yeah K2LiSc0.99Si0.01F6 has an ML-estimated highest phonon frequency of 542 wavenumbers
yeah CsRb2ScF6 has an ML-estimated highest phonon frequency of 452 wavenumbers